Estimated by a model fitted to DFT

Within surrogate r²SCAN+rVV10, Pd(100) [Fm-3m]/Cu2ZnSnS4(001) [I-4] (remark: this method failed a lab check: work of separation) is found to have a work of separation of 1.9 J/m².
Within surrogate r²SCAN+rVV10, Cu2SnTe3(121) [Imm2]/FePd(101) [P4/mmm] is found to have a work of separation of 1.9 J/m².
Tc(10-10) [P6_3/mmc]/Rh2S3(100) [Pbcn] was studied in surrogate r²SCAN+rVV10 (remark: this method failed a lab check: work of separation), where its work of separation equals 3 J/m².
TmAu(111) [Pm-3m]/Ir(111) [Fm-3m] was studied in surrogate r²SCAN+rVV10, where its work of separation equals 3.8 J/m².
Ta(110) on BN(110) (zinc blende structure) was studied in surrogate r²SCAN+rVV10 (remark: this method failed its lab check), where its work of separation equals 3 J/m².
Im-3m Mo(110) on I4/m Nb5Te4(110) was studied in surrogate r²SCAN+rVV10, where its work of separation equals 2.3 J/m².
Cmcm Pd3S(110) on P4/mmm MnIr(110) was studied in surrogate r²SCAN+rVV10, where its work of separation equals 3.3 J/m².
Within surrogate r²SCAN+rVV10, Al(001) on LaPO4(010) (monazite structure) (remark: this method failed a lab check: a work of adhesion's change between two substrates) is found to have a work of separation of 0.5 J/m².
Within surrogate r²SCAN+rVV10, CsAuCl3(112) [I4/mmm]/AlSb(110) [F-43m] is found to have a work of separation of 1.1 J/m².
CdF2(111) [Fm-3m]/AgAuF4(112) [I4/mcm] was studied in surrogate r²SCAN+rVV10, where its work of separation equals 0.7 J/m².
MnSb(10-10) [P6_3/mmc]/Zr3AlN(021) [Cmcm] was studied in surrogate r²SCAN+rVV10, where its work of separation equals 2.3 J/m².
P63/mmc Ta2GaC(0001) on I4/mcm Ir3Si(101) was studied in surrogate r²SCAN+rVV10, where its work of separation equals 6.5 J/m².
ScSb(100) [Fm-3m]/KSnAs(10-10) [P6_3mc] was studied in surrogate r²SCAN+rVV10 (remark: this method failed a lab check: work of separation), where its work of separation equals 0.7 J/m².
CoAl(110) on top of LaOCl(001) was studied in surrogate r²SCAN+rVV10 (remark: this method failed a lab check: a work of adhesion's change between two substrates), where its work of separation equals 0.4 J/m².
Ba(110) on ZrSi(210) (FeB structure) was studied in surrogate r²SCAN+rVV10 (remark: this method has passed no lab check, and failed one on pairs that react), where its work of separation equals 1.5 J/m².
Within surrogate r²SCAN+rVV10, Au(110) [Fm-3m]/Cu3NbS4(110) [P-43m] (remark: this method failed a lab check: work of separation) is found to have a work of separation of 1.1 J/m².
Within surrogate r²SCAN+rVV10, Rh(111) on top of MoB2(01−12) (remark: this method has passed no lab check, and failed one on pairs that react) is found to have a work of separation of 4.3 J/m².
Within surrogate r²SCAN+rVV10, P4/mmm MnPt(110) on Fd-3m YIr2(111) is found to have a work of separation of 3.6 J/m².
Within surrogate r²SCAN+rVV10, SrF2(110) [Fm-3m]/SrHBr(001) [P4/nmm] is found to have a work of separation of 0.2 J/m².
Within surrogate r²SCAN+rVV10, NiSi2(110) [Fm-3m]/Nb(100) [Im-3m] is found to have a work of separation of 3.7 J/m².
Within surrogate r²SCAN+rVV10, TiRu(110) [Pm-3m]/CdSe(110) [F-43m] (remark: this method failed a lab check: work of separation) is found to have a work of separation of 2.1 J/m².
Al2O3(0001) [R-3c]/SiC2N4(111) [Pn-3m] was studied in surrogate r²SCAN+rVV10, where its work of separation equals 1.6 J/m².
Ag3Sn(100) [Pmmn]/Pb3O4(110) [Pbam] was studied in surrogate r²SCAN+rVV10 (remark: this method failed a lab check: work of separation), where its work of separation equals 0.8 J/m².
Within surrogate r²SCAN+rVV10, CoSn2(101) [I4/mcm]/TbTe(100) [Fm-3m] is found to have a work of separation of 1 J/m².
I4/mcm Nb5Si3(101) on Pm-3m ScPd3(111) was studied in surrogate r²SCAN+rVV10, where its work of separation equals 3.5 J/m².
ScAl3(111) [Pm-3m]/Sb(0001) [R-3m] was studied in surrogate r²SCAN+rVV10, where its work of separation equals 0.9 J/m².
Zr3Al3C5(0001) [P6_3/mmc]/NaNO3(0001) [R-3c] was studied in surrogate r²SCAN+rVV10 (remark: this method failed a lab check: work of separation), where its work of separation equals 2.1 J/m².
Within surrogate r²SCAN+rVV10, In(110) [I4/mmm]/BiS2(10-1) [C2/m] (remark: this method failed a lab check: work of separation) is found to have a work of separation of 0.8 J/m².
ZrMo2O8(20-1) [C2/c]/AcCl3(10-10) [P6_3/m] was studied in surrogate r²SCAN+rVV10, where its work of separation equals 0.8 J/m².
Within surrogate r²SCAN+rVV10, P63/mcm Sc5Ge3(10-11) on Cmcm NiB(110) is found to have a work of separation of 3.5 J/m².
Within surrogate r²SCAN+rVV10, P63/mmc BaNiO3(10-10) on C2/m In2Ge2O7(110) is found to have a work of separation of 0.5 J/m².
I-4 Ni3P(110) on Pm-3m TiRe(110) was studied in surrogate r²SCAN+rVV10, where its work of separation equals 4.3 J/m².